ML-DFT (r2SCAN) gives RbGdU2O8 in C2/c an E_f of -3.34 eV/atom.
ML-HSE06 on a learned potential's paths gives migration of the sulfur vacancy in KNa2PO2S2 in C2, #5 (ion charge: 2, path: the easiest) a migration energy of 0.63 eV.
ML-DFT (r2SCAN) gives the a-HfO2/InNi interface, with 7 interfacial O atoms per nm² (remark: a learned potential made the glass) an unrelaxed interfacial separation energy per unit area of 2.61 J m⁻².
ML-r2SCAN+U gives ZnMn2(PO4)2·H2O in P21/c, #14 (remark: without LO-TO splitting) a maximum zone-center phonon frequency (no LO-TO splitting) of 3346 cm-1.